Neural-network predictions for real and hypothetical materials (not first-principles results).

compound & symmetry & system & functional & remark & (1+/0) donor level above the valence band [eV] \\
\hline
CaHf(BO3)2 & R-3 & Tb on Ca's site & ML-DD-RSH-CAM & further charges may be stable; 4f levels left out & 7.65 \\
ordered Hg$_{0.5}$Cd$_{0.5}$Te & #115 & substitutional Pr impurity at the Hg site & ML-hybrid DFT (HSE06) & further charges may be stable; 4f levels left out & 0.70 \\
LiYZrON$_{2}$ & #160 & substitutional C impurity at the N site & ML-r2SCAN with HSE06 band edges & further charges may be stable & 0.82 \\
Y$_{6}$Ti$_{3}$TeO$_{18}$ & #1 & Ti vacancy & ML-hybrid DFT (HSE06) & further charges may be stable & 1.33 \\
AgZn$_{2}$GaO$_{4}$ & #121 & substitutional Al impurity at the Zn site & ML-r2SCAN with HSE06 band edges & further charges may be stable & 1.59 \\
Lu(SeO$_{3}$)F & #11 & O vacancy & ML-hybrid DFT (HSE06) & further charges may be stable & 2.10 \\
HfSn$_{3}$O$_{8}$ & #38 & O vacancy & ML-hybrid DFT (HSE06) & further charges may be stable & 2.43 \\
LiCuO & #139 & substitutional Mg impurity at the Cu site & ML-DD-RSH-CAM & further charges may be stable & 2.50 \\
ThNI & #129 & I self-interstitial & ML-r2SCAN+rVV10 with HSE06 band edges & further charges may be stable & 1.66 \\
ordered Sc$_{2}$Se$_{0.5}$S$_{2.5}$ & #12 & substitutional Ti impurity at the Sc site & ML-hybrid DFT (HSE06) & further charges may be stable & 0.76 \\
CdAlON & Pca21 & S on N's site & ML-r2SCAN with HSE06 band edges & further charges may be stable & 2.38 \\
Lu$_{6}$WO$_{12}$ & #148 & substitutional N impurity at the O site & ML-r2SCAN with HSE06 band edges & further charges may be stable & 1.36 \\
K3CdH5 & I4/mcm & Sr on K's site & ML-r2SCAN with HSE06 band edges & further charges may be stable & 3.80 \\
ZnLa$_{2}$O$_{4}$ & #7 & antisite O on the Zn sublattice & ML-hybrid DFT (HSE06) & further charges may be stable & 0.91 \\
Ca$_{2}$GeO$_{4}$ & #55 & antisite Ge on the Ca sublattice & ML-hybrid DFT (HSE06) & further charges may be stable & 3.09 \\
SrZn$_{2}$O$_{3}$ & #71 & substitutional La impurity at the Sr site & ML-r2SCAN with HSE06 band edges & further charges may be stable & 3.00 \\
Mg$_{3}$SiO & #62 & Si vacancy & ML-r2SCAN+rVV10 with HSE06 band edges & further charges may be stable & 0.57 \\
As2SeS2 & P21/c & O on As's site & ML-hybrid DFT (HSE06) & further charges may be stable & 0.71 \\
Zn$_{2}$CdSnSe$_{4}$ & #121 & antisite Cd on the Zn sublattice & ML-hybrid DFT (HSE06) & further charges may be stable & 0.01 \\
Na$_{4}$SnTe$_{4}$ & #114 & antisite Te on the Na sublattice & ML-r2SCAN+rVV10 with HSE06 band edges & further charges may be stable & 0.86 \\
BaPdSe$_{2}$O$_{6}$ & #2 & antisite Pd on the Se sublattice & ML-r2SCAN with HSE06 band edges & further charges may be stable & 0.80 \\
WS$_{2}$ & #194 & antisite W on the S sublattice & ML-hybrid DFT (HSE06) & further charges may be stable & 0.75 \\
ordered ZnSe$_{0.5}$S$_{0.5}$ & #115 & antisite Se on the Zn sublattice & ML-r2SCAN+rVV10 with HSE06 band edges & further charges may be stable & 0.62 \\
Nd2USe5 & Pnma & Nd_Se & ML-hybrid DFT (HSE06) & further charges may be stable; 4f levels left out & 1.09 \\
La$_{3}$AgSiS$_{7}$ & #173 & substitutional Mg impurity at the La site & ML-r2SCAN with HSE06 band edges & further charges may be stable & 0.45 \\
C$_{22}$H$_{24}$CuN$_{4}$O$_{4}$ & #2 & O vacancy & ML-DD-RSH-CAM & further charges may be stable & 2.07 \\
KBaPdTaO$_{6}$ & #186 & antisite Pd on the Ba sublattice & ML-hybrid DFT (HSE06) & further charges may be stable & 0.86 \\
Be$_{2}$TaBAs$_{4}$ & #82 & substitutional O impurity at the As site & ML-r2SCAN with HSE06 band edges & further charges may be stable & 0.43 \\
luzonite-type In$_{0.25}$Ga$_{0.75}$As & - & substitutional Si impurity at the Ga site & ML-hybrid DFT (HSE06) & further charges may be stable & 1.01 \\
ordered Ti$_{0.75}$Zr$_{0.25}$O$_{2}$ & #121 & Ti self-interstitial & ML-DD-RSH-CAM & further charges may be stable & 4.60 \\
Na2AgPS4 & I-4 & N on S's site & ML-hybrid DFT (HSE06) & further charges may be stable & 0.23 \\
Na$_{2}$Ag$_{4}$Hg$_{2}$Ge$_{3}$S$_{11}$ & #121 & interstitial H & ML-hybrid DFT (HSE06) & further charges may be stable & 1.62 \\